At the ML-r²SCAN+D4 level, a (0001)-oriented surface of titanium disulphide (space group #164) shows a valence band maximum below the vacuum level of 6.1 eV.

At the ML-r²SCAN level, a (0001)-oriented surface of Sr2Mg(BO3)2 (space group #166) shows a valence band maximum below the vacuum level of 4.0 eV.

According to ML-r²SCAN, a (10-11)-oriented surface of Ca3Ta2O8 (space group #166) has a valence band maximum below the vacuum level of 5.3 eV.

According to ML-r²SCAN, a (001)-oriented surface of ErPaO4 (space group #141) (remark: 4f levels left out) has a valence band maximum below the vacuum level of 6.7 eV.

At the ML-r²SCAN+U level, a (0001)-oriented surface of Na2MnSn3O8 (space group #166) shows a valence band maximum below the vacuum level of 3.1 eV.

At the ML-r²SCAN+rVV10 level, a (100)-oriented surface of KLi3TiSSe3 (space group #4) shows a valence band maximum below the vacuum level of 5.4 eV.

According to ML-r²SCAN, a (11-24)-oriented surface of RbAlSi (space group #194) has a valence band maximum below the vacuum level of 2.9 eV.

According to ML-r²SCAN, a (112)-oriented surface of calcium carbodiimide (space group #140) has a valence band maximum below the vacuum level of 4.6 eV.

At the ML-r²SCAN+rVV10 level, the (01-18) surface of K2VTe3O12 (space group R-3m) shows a valence band maximum below the vacuum level of 5.5 eV.

At the ML-r²SCAN+rVV10 level, the (10-11) surface of SbI3 (space group R-3) shows a valence band maximum below the vacuum level of 6.2 eV.

According to ML-r²SCAN, the (10-12) surface of NiSb2O6 (space group P-31m) has a valence band maximum below the vacuum level of 6.9 eV.

According to ML-r²SCAN+rVV10, the (101) surface of Mg2Zn2Te3S (space group C2) has a valence band maximum below the vacuum level of 5.9 eV.

At the ML-r²SCAN+U level, a (10-12)-oriented surface of LiSbTeO6 (space group #163) shows a valence band maximum below the vacuum level of 7.7 eV.

According to ML-r²SCAN+rVV10, a (601)-oriented surface of K3TlTh2Se6 (space group #12) has a valence band maximum below the vacuum level of 4.6 eV.

According to ML-r²SCAN+rVV10, a (0001)-oriented surface of ScNaTe2O8 (space group #146) has a valence band maximum below the vacuum level of 6.5 eV.

According to ML-r²SCAN, a (110)-oriented surface of BeIn2Se4 (space group #121) has a valence band maximum below the vacuum level of 6.1 eV.